Approximate values from a learned model for materials that may not exist (not first-principles results).

ML-HSE run on ScLaSr3N4 (P-43n, cubic), antisite lanthanum on the nitrogen sublattice (remark: further charges may be stable) finished: transition level above valence band (0/-1) = 1.86 eV